Machine-learned estimates follow: all values approximate what the named method would give, and none is a calculation or measurement. Some random noise has been added.

For Ga on Ge's site next to Hf on Ge's site in diamond-cubic Ge (Fd-3m), the estimated HSE06 hybrid DFT pair binding energy (energy cost of separating the pair) for neutral defects is about -0.2 eV.
The estimated HSE06 hybrid DFT data give the binding energy (neutral defects, > 0 is attractive) for the P-As pair (P_{Ge}–As_{Ge}) in germanium as about 0.2 eV.
The predicted complex binding energy (neutral pair from neutral constituents, positive = bound) for In on Ge's site next to Re on Si's site in zinc-blende SiGe (F-43m, an ordered alloy), using estimated HSE06 hybrid DFT, is about 0.15 eV.
System: a single Pt interstitial added to the ZnV complex in diamond cubic elemental silicon (remark: all defects neutral); functional: estimated HSE06 hybrid DFT; interstitial trapping energy: 4.4 eV.
The binding energy (positive if they attract) (between neutral defects) for a hydrogen–gallium defect pair (HSi–GaGe) in zinc-blende SiGe (alloy with ordered site occupancy), according to estimated HSE06 hybrid DFT, is 1.0 eV.
The estimated HSE06 hybrid DFT prediction for the pairing energy for neutral pair from neutral constituents (positive if bound) of S substituting for Si paired with Be substituting for Si in zinc-blende Si0.5Ge0.5 (alloy with ordered site occupancy) is about 1.9 eV.
